Learned estimates of DFT results for possibly hypothetical materials

## Nd4Sm2O9 (C2/m, no. 12)
ML-r²SCAN results
electronic permittivity: 4.11